Machine-learning estimates for materials that may not exist:

Crystal & Space group & Case & Functional & Remark & Result \\
\hline
Hf$_{12}$N$_{13}$ & R-3, no. 148 & - & ML-r2SCAN & - & bulk elastic modulus 264 GPa \\
a-SiO$_{2}$/(La,Tm)O$_{x}$/a-HfO$_{2}$ (La:Tm = 50:50 in the interlayer) & - & - & ML-r2SCAN & a learned potential made the glass; this method failed a lab check; the HfO2 is largely crystalline & ΔV$_{th}$ -0.46 V \\
Bi$_{2}$OS$_{2}$ (001) (P4/nmm) on top of Fe$_{2}$O$_{3}$ (0001) (R-3c) & - & - & ML-r2SCAN+rVV10 with HSE06 band edges & - & VBO (Bi$_{2}$OS$_{2}$ − Fe$_{2}$O$_{3}$) 0.8 eV \\
LiCuBe3S4 & R3m & - & ML-r2SCAN & - & r2SCAN electronic dielectric constant 5.4 \\
Ni$_{2}$In & Cmcm, no. 63 & - & ML-r2SCAN & - & bulk resistivity at room temperature 12 μΩ cm \\
Mo(HF$_{2}$)F$_{3}$ & C2/c, no. 15 & - & ML-r2SCAN+rVV10 & - & electron effective mass 18 m_e \\
TiZnSn(011) slab & Amm2, no. 38 & - & ML-r2SCAN+rVV10 & - & work function 4.3 eV \\
Hf9TiIn8FeMo3 & P21/m & - & ML-r2SCAN & - & E$_{f}$ -0.3 eV per atom \\
EuLaScO$_{4}$ & I4mm, no. 107 & - & ML-HSE06 & - & estimated VBM–CBM gap 1.4 eV \\
amorphous Al53Sc31Sb16 oxide & - & - & ML-r2SCAN & a learned potential made the glass & E$_{form}$ -3.0 eV per atom \\
SrCuScSe$_{3}$ & P2$_{1}$/m, no. 11 & Mg$_{\mathrm{Cu}}$ & ML-HSE06 & further charges may be stable & donor level (+/0) above E$_{v}$ 1.3 eV \\
Fe$_{2}$TmP$_{2}$ & I4/mmm & - & ML-r2SCAN & - & bulk elastic modulus 159 GPa \\
Ti3Pt5 on AlN(10-10) & - & - & ML-r2SCAN with HSE06 band edges & this method failed a lab check & n-type SBH 2.8 eV \\
AgGaSiS$_{4}$ & I-4, no. 82 & F$_{\mathrm{S}}$ & ML-HSE06 & further charges may be stable & donor level (+/0) above E$_{v}$ 2.2 eV \\
BaY$_{4}$Au$_{5}$(111) slab & P4/mmm, no. 123 & - & ML-BEEF-vdW, on RPBE's structures & - & BEEF-vdW-computed energy of adsorption for OH -2.0 eV \\
InPd$_{2}$Zn$_{3}$ & Cmcm, no. 63 & - & ML-r2SCAN+rVV10 & - & E$_{f}$ -0.4 eV per atom \\
AgCo$_{5}$O$_{8}$ & I-4m2, no. 119 & - & ML-r2SCAN+U & - & electron effective mass 1.6 m_e \\
1L-WSSe (S side down) on a ZrSiTe electrode & - & - & ML-r2SCAN+rVV10 with HSE06 band edges & this method failed a lab check & n-type SBH 0.9 eV \\
ZnGeO3 & Pna21 & neutral O vacancy, O-rich & ML-r2SCAN & - & defect formation energy 4.0 eV \\
In$_{3}$S$_{4}$ & P-1, no. 2 & - & ML-r2SCAN & - & bulk elastic modulus 40 GPa \\
a-Ni$_{72}$Si$_{17}$B$_{6}$Co$_{5}$ & - & - & ML-r2SCAN & a learned potential made the glass & E$_{form}$ -0.2 eV per atom \\
Ba2CrO4 & P-3m1 & - & ML-r2SCAN+U & - & rigidity modulus 29 GPa \\
RbOH·H$_{2}$O & Cmc2$_{1}$, no. 36 & F$_{\mathrm{O}}$, in the growth regime where the defect forms most readily & ML-r2SCAN with HSE06 band edges & further charges may be stable & formation energy ΔE$_{f}$ with the Fermi level at the center of the bandgap 0.6 eV \\
P63/mmc La(0001) on Fm-3m LaSb(100) & - & - & ML-r2SCAN+rVV10 & this method failed a lab check & interface separation energy 1.5 J/m² \\